Task: estimate the ML-r2SCAN+rVV10 result for amorphous Ta49P28Si23 (remark: a learned potential made the glass).
Answer: modulus of elasticity 184 GPa

Q: What does ML-r2SCAN+rVV10 give for a-(BaO)0.56(TeO2)0.44 (remark: a learned potential made the glass)?
A: The modulus of elasticity is 31.8 GPa.

Q: What does ML-r2SCAN+rVV10 give for a-Mn87S13 (ρ = 3.483 g/cm³) (remark: a learned potential made the glass)?
A: The modulus of elasticity is 269 GPa.

Q: What does ML-r²SCAN give for Al71Nb29 metallic glass (remark: a learned potential made the glass; the modulus is about 15% above a fully relaxed glass's)?
A: The modulus of elasticity is 139 GPa.

Task: estimate the ML-r2SCAN+rVV10 result for a-Sb40Se36S24 (remark: a learned potential made the glass).
Answer: modulus of elasticity 19.3 GPa

Q: What does ML-r2SCAN+rVV10 give for a-(SnO2)0.67(ZrO2)0.18(SiO2)0.15 (remark: a learned potential made the glass)?
A: The modulus of elasticity is 117 GPa.

Q: What does ML-r2SCAN+rVV10 give for a-(Al2O3)0.56(La2O3)0.44 (remark: a learned potential made the glass)?
A: The modulus of elasticity is 97 GPa.

Task: estimate the ML-r2SCAN+rVV10 result for a-Si0.73Sr0.27O0.794N0.624 (remark: a learned potential made the glass).
Answer: modulus of elasticity 103 GPa

Task: estimate the ML-r2SCAN+rVV10 result for amorphous Hf78Al11La11 oxynitride with 46% N (remark: a learned potential made the glass).
Answer: modulus of elasticity 149 GPa

Q: What does ML-r2SCAN+rVV10 give for amorphous Al37Zr33N30 oxide (remark: a learned potential made the glass)?
A: The modulus of elasticity is 114 GPa.

Q: What does ML-r2SCAN+rVV10 give for a-Si0.4Al0.34B0.18Zr0.08O1.001N0.493 (remark: a learned potential made the glass)?
A: The modulus of elasticity is 130 GPa.

Q: What does ML-r2SCAN+rVV10 give for Al81C19 metallic glass (ρ = 2.130 g/cm³) (remark: a learned potential made the glass)?
A: The modulus of elasticity is 111 GPa.

Task: estimate the ML-r2SCAN+rVV10 result for a-Zr72H28 (ρ = 1.923 g/cm³) (remark: a learned potential made the glass).
Answer: modulus of elasticity 77 GPa

Q: What does ML-r2SCAN+rVV10 give for a-(La2O3)0.336(HfO2)0.507(Al2O3)0.157 (remark: a learned potential made the glass)?
A: The modulus of elasticity is 104 GPa.

Task: estimate the ML-r2SCAN+rVV10 result for amorphous Hf44Si38Al18 oxide (remark: a learned potential made the glass).
Answer: modulus of elasticity 106 GPa

Q: What does ML-r2SCAN+rVV10 give for a-Ba52As20Se28 (remark: a learned potential made the glass)?
A: The modulus of elasticity is 30.1 GPa.

Q: What does ML-r2SCAN+rVV10 give for a-Al83N17 (ρ = 2.321 g/cm³) (remark: a learned potential made the glass)?
A: The modulus of elasticity is 118 GPa.

Q: What does ML-r2SCAN+rVV10 give for amorphous Mg59Zn41 oxide (remark: a learned potential made the glass)?
A: The modulus of elasticity is 107 GPa.

Task: estimate the ML-r2SCAN+rVV10 result for a-(Ta2O5)0.83(Sc2O3)0.17 (remark: a learned potential made the glass).
Answer: modulus of elasticity 96 GPa

Task: estimate the ML-r2SCAN+rVV10 result for amorphous Se38Ge36Pb13Zn13 oxide (remark: a learned potential made the glass).
Answer: modulus of elasticity 43.3 GPa

Q: What does ML-r2SCAN+rVV10 give for a-(SnO2)0.507(In2O3)0.24(Ga2O3)0.093(WO3)0.16 (remark: a learned potential made the glass)?
A: The modulus of elasticity is 107 GPa.

Task: estimate the ML-r2SCAN+rVV10 result for a-(Bi2O3)0.6(Al2O3)0.4 (remark: a learned potential made the glass).
Answer: modulus of elasticity 63 GPa

Q: What does ML-r2SCAN+rVV10 give for a-In84Ni8H8 (ρ = 2.304 g/cm³) (remark: a learned potential made the glass)?
A: The modulus of elasticity is 56 GPa.

Q: What does ML-r2SCAN+rVV10 give for amorphous Sb22Ag18S49Se11 (remark: a learned potential made the glass)?
A: The modulus of elasticity is 27.0 GPa.